Learned estimates of DFT results for real and hypothetical materials.

| Compound | Functional | n-type Schottky barrier [eV] |
|---|---|---|
| Rh(001) in contact with bixbyite-structured In2O3(110) | ML-r2SCAN+rVV10 with HSE06 band edges | 0.00 |
| Sn(100) in contact with Li3PO4(010) | ML-r2SCAN+rVV10 with HSE06 band edges | 4.56 |
| Zn(0001) in contact with BeAl2O4(101) | ML-r2SCAN+rVV10 with HSE06 band edges | 4.16 |
| Ni(111) on KBr(001) (rock salt structure) | ML-r2SCAN+rVV10 with HSE06 band edges | 2.15 |
| Cu(111) in contact with CaO(001) | ML-r2SCAN+rVV10 with HSE06 band edges | 2.85 |
| TiAl(101) on BaO-ended BaZrO3(001) (cubic perovskite structure) | ML-r2SCAN+rVV10 with HSE06 band edges | 0.71 |
| CuZn(110) on YF3(010) (β-YF3 structure) | ML-r2SCAN+rVV10 with HSE06 band edges | 3.90 |
| Os(0001) in contact with SrF2(110) | ML-r2SCAN+rVV10 with HSE06 band edges | 4.16 |
| Ag(111) in contact with NaCl(001) | ML-r2SCAN+rVV10 with HSE06 band edges | 2.92 |
| Ni(001) on Y2Si2O7(111) (thortveitite structure) | ML-r2SCAN+rVV10 with HSE06 band edges | 2.42 |
| Au(001) in contact with CaWO4(001) | ML-r2SCAN+rVV10 with HSE06 band edges | 1.71 |
| Hf(0001) in contact with KBr(001) | ML-r2SCAN+rVV10 with HSE06 band edges | 1.40 |